Task: estimate the ML-PBEsol result for RbPrB₁₂ (space group Fm3̄m).
Answer: states at Fermi level 0.054 per eV per atom

Q: What does ML-r2SCAN give for Na₂Sr₂Sn₄O₁₁ (space group P1̄)?
A: The estimated least direct gap slope with log volume is -6.6 eV.

Q: What does ML-r2SCAN give for BaAl₂O₄ (space group R3c)?
A: The mean longitudinal polar phonon is 40 meV.

Task: estimate the ML-r2SCAN result for Ca₃Cu₄Al₂ (space group C2/m).
Answer: interband ε2 (1.5 eV) 18

Q: What does ML-r2SCAN give for Sc₃Zr₃VZn₂ (space group Pm)?
A: The spin polarisation at Fermi level is 3 %.

Q: What does ML-r2SCAN give for AsNiTeO₆ (space group P3̄1c)?
A: The magnon bandwidth is 43 meV.

Task: estimate the ML-r2SCAN result for Zr₃O (space group P6₃/m).
Answer: states at Fermi level 0.50 per eV per atom

Q: What does ML-r2SCAN give for Th₂SnO₅ (space group P2₁/m) (at T = 300 K)?
A: The median free path (heat carriers) is 30 nm.

Q: What does ML-r2SCAN give for La₃Pt₄Cu₂ (space group C2/m)?
A: The elastic constant (C66) is 24 GPa.

Task: estimate the ML-r2SCAN result for NaCaC₁₄ (space group P6/mmm).
Answer: reflectance (550 nm) 39 %

Q: What does ML-r2SCAN+rVV10 give for AgMg(110) on LaPO₄(010) (monazite structure) (remark: this method failed a lab check)?
A: The work of adhesion (at most twice the metal's surface energy) is 0.6 J/m².

Q: What does ML-r2SCAN give for Th₂Os₄InGe₃ (space group P4̄m2)?
A: The states at the Fermi level is 0.61 per eV per atom.

Task: estimate the ML-r2SCAN with spin–orbit coupling result for K₂Zn₃GeP₄ (space group C222).
Answer: valence spin splitting 0.1 meV

Q: What does ML-HSE06 give for Lu₂ONI (space group I4̄m2)?
A: The estimated least direct gap with spin-orbit coupling is 3.1 eV.

Q: What does ML-r2SCAN+rVV10 give for P2₁/c Co₂Al₉(101)/F4̄3m GaAs(110)?
A: The interface dipole is -0.4 eV.

Q: What does ML-r2SCAN+rVV10 with HSE06 band edges give for R-3m KLuS2(0001) on C2/c Al2Ge2O7(100)?
A: The conduction offset (film less substrate) is 2.3 eV.

Task: estimate the ML-r2SCAN result for FeCo₂NiB₁₆ (space group Cmm2).
Answer: largest atomic moment 1.0 μB

Task: estimate the ML-r2SCAN result for Ga₄O₅F₂ (space group P2₁/c).
Answer: electron density of states mass 0.3 m_e

Q: What does ML-r2SCAN+rVV10 give for Y6SbTe3La2 (space group C2/m)?
A: The cohesive energy with spin-orbit coupling is 4.8 eV/atom.

Task: estimate the ML-r2SCAN+U shifted to the HSE06 gap result for Ra₂FeV₂O₈(OH) (space group P2₁/m).
Answer: refractive index at 589 nm 2.0

Q: What does ML-r2SCAN give for Sr6Nb3Si3Mo5Au6 (space group I-4m2)?
A: The lowest plasmon is 13 eV.

Task: estimate the ML-r2SCAN result for HfTiV₂Sn₂ (space group I4mm) (remark: probably metallic, and in good metals electrons carry most of the heat).
Answer: minimum lattice thermal conductivity 0.74 W/(m K)

Task: estimate the ML-r2SCAN result for U2Ta3Au4 (space group P21/c).
Answer: universal anisotropy index 0.4

Q: What does ML-r2SCAN give for Y₁₂MgCu₆ (space group Im3̄)?
A: The bulk over shear modulus is 2.0.